# A fitted model's guesses (not calculations)

When a-Hf0.8Nb0.2O2.1 on a MoTe2 monolayer substrate is calculated with ML-r2SCAN with hybrid band edges (remark: a learned potential made the glass; this method failed a lab check), the conduction band lineup (Hf0.8Nb0.2O2.1 measured from MoTe2) is 1.0 eV.
We ran ML-r2SCAN with hybrid band edges on a-HfO2 on a WSe2 monolayer substrate (remark: a learned potential made the glass; this method failed a lab check) and found that its conduction band lineup (HfO2 measured from WSe2) is 1.5 eV.